Crystal	Method	Remark	ΔEv (first layer relative to the second layer) [eV]
LaSc₀.₇₅Al₀.₂₅O₃/PbZrO₃ heterojunction (substrate: La₀.₅Y₀.₅Sc₀.₇₅Lu₀.₂₅O₃(001))	an ML model of a dielectric-dependent hybrid with spin–orbit coupling	this method failed a lab check	-0.79